Estimated by a model fitted to DFT

Nb3Te(110) [Pm-3n]/CsAuCl3(112) [I4/mmm] interface by ML-r²SCAN+rVV10 (remark: this method failed a lab check: work of separation) → work of separation per unit area 2.6 J/m²
PbZrO3(001) [Pbam]/Sr2Nb2O7(010) [Cmc21] interface by ML-r²SCAN+rVV10 → work of separation per unit area 1.1 J/m²
HfTe2(0001) [P-3m1]/ZrPtGe(001) [Pnma] interface by ML-r²SCAN+rVV10 → work of separation per unit area 1.1 J/m²
PdSi(101) [Pnma]/PtSe2(0001) [P-3m1] interface by ML-r²SCAN+rVV10 → work of separation per unit area 0.9 J/m²
MoP(10-10) [P-6m2]/BN(0001) [P63/mmc] interface by ML-r²SCAN+rVV10 (remark: this method failed a lab check: work of separation) → work of separation per unit area 0.4 J/m²
HfO2(100) [P42/nmc]/Gd2Sn2O7(110) [Fd-3m] interface by ML-r²SCAN+rVV10 → work of separation per unit area 2 J/m²
TaAs(001) [I41md]/Cu3Au(110) [Pm-3m] interface by ML-r²SCAN+rVV10 → work of separation per unit area 3.7 J/m²
ZrSi2(001) [Cmcm]/SrN2O6(100) [Pa-3] interface by ML-r²SCAN+rVV10 (remark: this method failed a lab check: work of separation) → work of separation per unit area 1 J/m²
Fm-3m NaH(100) on Cmcm InPO4(001) by ML-r²SCAN+rVV10 → work of separation per unit area 1.7 J/m²
Cu3Sn(100) [Pmmn]/SrPd2(111) [Fd-3m] interface by ML-r²SCAN+rVV10 → work of separation per unit area 2.1 J/m²
ScGe2(021) [Cmcm]/AlP(110) [F-43m] interface by ML-r²SCAN+rVV10 (remark: this method failed a lab check: work of separation) → work of separation per unit area 1.4 J/m²
Au(100) [Fm-3m]/BaMg2Sb2(0001) [P-3m1] interface by ML-r²SCAN+rVV10 (remark: this method failed a lab check: work of separation) → work of separation per unit area 1.5 J/m²